These calculated values have been blurred a little, so none is exact.

[approximate r2SCAN+rVV10] The work of separation for the cubic trichromium silicide (100)/hexagonal vanadium aluminum carbide (10-10) interface is about 2.67 J/m².
Checked the approximate r2SCAN migration barrier (in all three dimensions) for Ca diffusing interstitially in InP (q = +2) and got about 1.35 eV.
For the work of separation for the tetragonal niobium phosphide (001)/tetragonal tribarium silicate (001) interface (remark: this method failed a lab check: work of separation), the approximate r2SCAN+rVV10 value is 2.07 J/m².
The approximate PBE0 binding energy (positive if they attract) (Ta_Hf(+1) + v_O(+2) → Ta_Hf–v_O(+3)) for a missing O atom paired with a Ta dopant on a Hf site in monoclinic HfZrO₄ (Pc, ordered arrangement of the alloy atoms) is about 0.24 eV.
Q: What is the approximate r2SCAN segregation energy (from the interior of Si) for Mg in place of Ge or Si at the interface of Si0.5Ge0.5 on Si(001) (0.84×10¹⁴ per cm²) (remark: the alloy is an ordered stand-in)? A: -0.5 eV.
We report the approximate HSE06+SOC electron barrier from the first layer into the second for the GaAsP (P fraction 0.5)–gallium arsenide heterointerface, pseudomorphic on GaAs(110) as about 0.07 eV.
For reference, the approximate r2SCAN+rVV10 with HSE06 band edges valence offset (film less substrate) for P63/mmc BaAgP(0001) on R-3m NaLuS2(0001) is 2.4 eV.
The approximate r2SCAN result for the migration barrier (within the (0 0 1) plane) of Al diffusing interstitially in ordered zinc-blende InGaAs₂ (P-4m2, q = +3) is 1.28 eV.
Based on approximate HSE06, the energy relative to the main interface site (in place of Ga, in the third atomic layer of GaAs) for B in place of Ga or In at the interface of In0.25Ga0.75As on GaAs(001) (1.56×10¹⁴ per cm²) is estimated at 0.01 eV.
In approximate r2SCAN, the activation energy of diffusion associated with vacancy-mediated vanadium diffusion on the Al sublattice in Al is 2.41 eV.
Evaluating the work of separation for the cubic TmNiSb (110)/tetragonal lanthanum oxytelluride (103) interface with approximate r2SCAN+rVV10 gives about 1.28 J/m².
Using approximate HSE06, we find that the binding energy (positive if they attract) (between neutral defects) for a missing Y atom paired with a Si dopant on an Y site in cubic Y₂O₃ (Ia-3) (remark: the host may rearrange around Si_Y–v_Y(0)) is 4.5 eV.
